Approximate values from a learned model for materials that may not exist (not calculations).

Task: estimate the ML-r2SCAN result for BaRhIrP$_{2}$ in I-4m2, No. 119.
Answer: C$_{12}$ 90 GPa